These calculated values have been blurred a little, so none is exact

A complex of F substituting for N and Fe substituting for Ga in wurtzite gallium nitride was studied in approximate hybrid DFT (HSE06), where its (2+/+) CTL above the VBM equals 1.17 eV.
A complex of a N-on-B antisite and the H interstitial in h-boron nitride (space group P6<sub>3</sub>/mmc, no. 194) was studied in approximate hybrid DFT (HSE06), where its binding energy of the complex for neutral defects (energy cost of separating the pair) equals 2.8 eV.
Hf on Si's site next to S on O's site in α-quartz SiO2 (space group P3221) was studied in approximate hybrid DFT (HSE06), where its binding energy of the complex for Hf<sub>Si</sub><sup>0</sup> + S<sub>O</sub><sup>0</sup> → (Hf<sub>Si</sub>-S<sub>O</sub>)<sup>0</sup> (energy cost of separating the pair) equals 0.37 eV.
Within approximate hybrid DFT (HSE06), Si on Hf's site next to Ti on Hf's site in HfO2 (space group Pca21) (remark: Si_Hf–Ti_Hf(-4) may not be converged) is found to have a (3−/4−) CTL above the VBM of 5.51 eV.
A complex of C substituting for S and W substituting for Mo in 2H-molybdenum disulfide was studied in approximate hybrid DFT (HSE06), where its binding energy of the complex for C<sub>S</sub><sup>-</sup> + W<sub>Mo</sub><sup>0</sup> → (C<sub>S</sub>-W<sub>Mo</sub>)<sup>-</sup> (energy cost of separating the pair) equals 0.1 eV.
Within approximate hybrid DFT (HSE06), a complex of Ti substituting for Zr and an O self-interstitial in monoclinic zirconia (space group P2<sub>1</sub>/c, no. 14) is found to have a binding energy of the complex for Ti<sub>Zr</sub><sup>0</sup> + O<sub>i</sub><sup>0</sup> → (Ti<sub>Zr</sub>-O<sub>i</sub>)<sup>0</sup> (energy cost of separating the pair) of 0.17 eV.
Within approximate DFT (r2SCAN), N<sub>i</sub> diffusion in zinc telluride (space group F-43m, no. 216) (zinc-blende, q = 0, unpaired electrons: 1) (remark: The search reached its limit of time before it had tried every likely hop, so a lower path is likelier than usual) is found to have an E<sub>m</sub> (3D) of 0.39 eV.
A complex of an As substitutional and a Si self-interstitial in diamond cubic silicon was studied in approximate hybrid DFT (HSE06) (remark: As_Si–Si_i(0) has rearranged away from the named sites; As_Si–Si_i(-1) has rearranged away from the named sites), where its (0/−) CTL above the VBM equals 0.56 eV.